These calculated values have been blurred a little, so none is exact.

The approximate r²SCAN+rVV10 with HSE06 band edges prediction for the CBO (Ba₂ZnO₃ − CuScO₂) of Ba₂ZnO₃(001)/CuScO₂(11-20) is about -0.05 eV.
Q: What is the approximate HSE E_bind (positive = bound) for neutral pair from neutral constituents for As on Si's site next to C on Si's site in 4H-SiC (P63mc)? A: 0.1 eV.
Property: E_seg relative to the bulk; system: the As-for-Si substitution at plane 5, site 3 (4-fold coordinated by Si) in wide sample 2 of the a-Ti₀.₅₀Si₀.₅₀-on-Si contact; approximate r²SCAN (VASP, relaxed) value: about -0.01 eV.
Here the (+/0) donor level above the valence band for a N–N defect pair (N_{O}–N_{O}) in α-quartz GeO₂ (P3₁21, no. 152) is given by approximate r²SCAN as 1.86 eV.
The bulk-to-interface segregation energy ΔE_seg (AlAs bulk reference) for the Se-on-As substitutional defect at the interface of AlAs on (001)-oriented GaAs (1.56×10¹⁴ per cm²), according to approximate r²SCAN, is 0.06 eV.
For a Na–Na defect pair (Na_{Zn}–Na_{Zn}) in sphalerite (ZnS), the E_bind (positive = bound) for n-type limit, EF = Ec at the approximate HSE level of theory is about -0.49 eV.
At the approximate r²SCAN level, the E_seg (from bulk Si) for Te in place of Ge or Si at the interface of Si0.5Ge0.5 on Si(111) (0.65×10¹⁴ per cm²) (remark: the alloy is an ordered stand-in) is -0.04 eV.
As for a N–F defect pair (N_{O}–F_{O}) in ordered Hf₀.₅Zr₀.₅O₂ (Pc, no. 7, an ordered alloy) (remark: the host may rearrange around F_O–N_O(+6); F_O–N_O(+6) may not be converged), the (6+/4+) transition level above the valence band with approximate PBE0 comes out at about 0.82 eV.
Turning to a vacancy–Al defect pair (V_{O}–Al_{Ge}) in rutile GeO₂, the approximate r²SCAN lowest energy found at a separation of 3.93 Å relative to the nearest-neighbor pair (charge state +1) amounts to 0.57 eV.
The bulk-to-interface segregation energy ΔE_seg (In₀.₅Ga₀.₅As bulk reference) for C in place of As at the interface of In0.5Al0.5As on In0.5Ga0.5As(001) (0.72×10¹⁴ per cm²), according to approximate r²SCAN, is about -0.3 eV.
What does approximate PBE0 give for the (-/2-) double acceptor level above the valence band of an O–F defect pair (Oᵢ–F_{O}) in bixbyite Y₂O₃ (remark: F_O–O_i(-1) has rearranged away from the named sites; F_O–O_i(-2) has rearranged away from the named sites; at or just beyond a band edge in HSE06)? about 6.2 eV.
The predicted unrelaxed separation energy per unit area for monolayer BiOI on Tl(0001), using approximate r²SCAN+rVV10, is about 0.7 J m⁻².
Approximate r²SCAN predicts the E_bind (positive = bound) for Fe_{Ga}⁺ + Mg_{Ga}⁰ → (Fe_{Ga}-Mg_{Ga})⁺ for a Mg–Fe defect pair (Mg_{Ga}–Fe_{Ga}) in β-Ga₂O₃ (C2/m, no. 12) to be 1.0 eV.
The approximate r²SCAN prediction for the grain-boundary segregation free energy ΔG_seg of Bi-doped hcp-Co at 600 K is -0.65 eV.
Approximate HSE | a K–In defect pair (K_{Sn}–In_{Sn}) in α-SnO | (0/2-) transition level above the valence band | 0.1 eV
What does approximate r²SCAN give for the maximum E_saddle among steps that move the dopant of V_{P}-mediated As_{P} diffusion in zinc blende GaP (q = +1)? 2.75 eV.
The table lists the approximate HSE E_bind (positive = bound) for n-type limit, EF = Ec for a vacancy–Al defect pair (V_{N}–Al_{Si}) in beta-Si₃N₄ as about -1.31 eV.
With the approximate HSE functional, the (+/0) donor level above the valence band for a Zr–F defect pair (Zr_{Al}–F_{O}) in corundum (Al₂O₃) works out to about 6.07 eV.
